interface between RuAl (110) and AlN (10−10) (wurtzite type) by ML-r2SCAN+rVV10 with HSE06 band edges -> barrier height Φ<sub>Bn</sub> 3.08 eV
CuZn(110) on SiO2(001) (α-cristobalite structure) by ML-r2SCAN+rVV10 with HSE06 band edges -> barrier height Φ<sub>Bn</sub> 3.36 eV
interface between Cu (001) and ZnAl<sub>2</sub>O<sub>4</sub> (001) (spinel type) by ML-r2SCAN+rVV10 with HSE06 band edges -> barrier height Φ<sub>Bn</sub> 2.42 eV
Zr(0001) on SrO(110) (rock salt structure) by ML-r2SCAN+rVV10 with HSE06 band edges -> barrier height Φ<sub>Bn</sub> 0.62 eV
interface between Ca (001) and NaTaO<sub>3</sub> (001) (orthorhombic perovskite type) by ML-r2SCAN+rVV10 with HSE06 band edges -> barrier height Φ<sub>Bn</sub> -0.18 eV
TiN(001) on CaZrO3(001) (orthorhombic perovskite structure) by ML-r2SCAN+rVV10 with HSE06 band edges -> barrier height Φ<sub>Bn</sub> 1.17 eV
Re(0001) on Y2Si2O7(111) (thortveitite structure) by ML-r2SCAN+rVV10 with HSE06 band edges -> barrier height Φ<sub>Bn</sub> 2.35 eV
interface between La (111) and AlN (11−20) (wurtzite type) by ML-r2SCAN+rVV10 with HSE06 band edges -> barrier height Φ<sub>Bn</sub> 2.43 eV
interface between Tl (0001) and TiO2-terminated BaTiO<sub>3</sub> (001) (cubic perovskite type) by ML-r2SCAN+rVV10 with HSE06 band edges -> barrier height Φ<sub>Bn</sub> -0.03 eV
interface between In (101) and SnO<sub>2</sub> (101) (rutile type) by ML-r2SCAN+rVV10 with HSE06 band edges -> barrier height Φ<sub>Bn</sub> -0.29 eV
interface between W (110) and Hf-terminated SrHfO<sub>3</sub> (101) (orthorhombic perovskite type) by ML-r2SCAN+rVV10 with HSE06 band edges -> barrier height Φ<sub>Bn</sub> 2.19 eV
interface between NiAl (110) and SiO<sub>2</sub> (0001) (quartz structure) by ML-r2SCAN+rVV10 with HSE06 band edges -> barrier height Φ<sub>Bn</sub> 2.80 eV
interface between Y (0001) and Nb<sub>2</sub>O<sub>5</sub> (111) (B-type pentoxide type) by ML-r2SCAN+rVV10 with HSE06 band edges -> barrier height Φ<sub>Bn</sub> 0.31 eV
interface between Mo (110) and NaCl (110) (rock salt type) by ML-r2SCAN+rVV10 with HSE06 band edges -> barrier height Φ<sub>Bn</sub> 1.84 eV
interface between Sc (0001) and V<sub>2</sub>O<sub>5</sub> (001) (shcherbinaite type) by ML-r2SCAN+rVV10 with HSE06 band edges -> barrier height Φ<sub>Bn</sub> 0.46 eV
Cu(111) on MgF2(101) (rutile structure) by ML-r2SCAN+rVV10 with HSE06 band edges -> barrier height Φ<sub>Bn</sub> 3.37 eV